# Predictions of a model fitted to DFT for materials that may not exist (not calculations)

ML-r2SCAN gives the manganese iron iridium germanide MnFe4IrGe2 in P-4m2, no. 115 a plasma frequency ω_p of 4.32 eV. ML-r2SCAN predicts that the iridium chromium silicide Ir2CrSi in P3m1, no. 156 has a plasma frequency ω_p of 2.89 eV. ML-r2SCAN predicts that AuW4RhZn7La2 in P3m1, no. 156 has a plasma frequency ω_p of 2.80 eV. ML-r2SCAN predicts that the Sc-In compound Sc7In3 in P4/mmm, no. 123 has a plasma frequency ω_p of 2.15 eV. ML-r2SCAN gives the Ho-Ir-Sn compound HoIrSn in Pnma, no. 62 a plasma frequency ω_p of 3.37 eV. ML-r2SCAN predicts that the Cr-Ni-Rh compound Cr2Ni6Rh in Fmmm, no. 69 has a plasma frequency ω_p of 3.17 eV. ML-r2SCAN predicts that the tantalum manganese silicide TaMnSi2 in Cmcm, no. 63 has a plasma frequency ω_p of 2.54 eV. ML-r2SCAN gives the nickel tungsten arsenide NiW3As6 in Pm-3m, no. 221 a plasma frequency ω_p of 3.23 eV.